* TaNiAuPt in I-4m2: ML-r2SCAN imaginary dielectric function ε2 (interband only) at 1.5 eV 24